TiSi₂ on top of CdSe (101̄0) by ML-r2SCAN meta-GGA -> interface energy 0.74 J/m²
ZrC on top of GaN (0001) by ML-r2SCAN meta-GGA -> interface energy 0.14 J/m²